Estimates from a network trained on simulations for known or invented materials (not first-principles results).

Crystal; Method; Remark; Hole barrier from the first layer into the second [eV]
AlP0.625As0.375/Ga0.125In0.875As heterojunction on GaAs(001); ML-HSE06 + spin-orbit coupling; this method failed a lab check; -1.03
GaAs/In0.125Al0.5Ga0.375As0.25Sb0.75 heterojunction on InP(001); ML-HSE06 + spin-orbit coupling; this method failed a lab check; -0.31
MgS/In0.5625Al0.4375As0.0625P0.9375 heterojunction on GaAs(001); ML-HSE06 + spin-orbit coupling; this method failed a lab check; -2.03
InAs/AlP0.9375As0.0625 heterojunction on InP(110); ML-HSE06 + spin-orbit coupling; this method failed a lab check; 0.81
AlSb0.9375As0.0625/In0.1875Al0.8125As0.4375Sb0.5625 heterojunction on InP(001); ML-HSE06 + spin-orbit coupling; this method failed a lab check; 0.23
GaP0.9375As0.0625/GaAs heterojunction on GaP(001); ML-HSE06 + spin-orbit coupling; this method failed a lab check; -0.66
MgSe0.8125S0.1875/InAs heterojunction on InP(001); ML-HSE06 + spin-orbit coupling; this method failed a lab check; -1.96
Ga0.6875In0.3125As/GaAs heterojunction on GaP0.5Sb0.5(001); ML-HSE06 + spin-orbit coupling; this method failed a lab check; -0.05